1. film of NbRu on a-Al₂O₃, with 7 O/nm² at the interface: ML-r2SCAN (remark: a learned potential made the glass) unrelaxed work of separation 2.3 J/m2
2. film of La₃Hf on a-ZrO₂: ML-r2SCAN (remark: a learned potential made the glass) unrelaxed work of separation 3.8 J/m2
3. film of crystalline Hf₃TaN₄ on a-HfO₂: ML-r2SCAN (remark: a learned potential made the glass) unrelaxed work of separation 1.4 J/m2
4. film of largely disordered Pt₃Sr on a-Al₂O₃: ML-r2SCAN (remark: a learned potential made the glass) unrelaxed work of separation 2.2 J/m2
5. CaIr on amorphous Al2O3 with 4.5 O/nm² between them: ML-r2SCAN (remark: a learned potential made the glass) unrelaxed work of separation 2.5 J/m2
6. film of Mo₃In on a-ZrO₂: ML-r2SCAN (remark: a learned potential made the glass) unrelaxed work of separation 1.1 J/m2
7. Ba3Mg on amorphous ZrO2: ML-r2SCAN (remark: a learned potential made the glass) unrelaxed work of separation 2.9 J/m2
8. film of Ti₃Cu on a-SiO₂: ML-r2SCAN (remark: a learned potential made the glass) unrelaxed work of separation 2.7 J/m2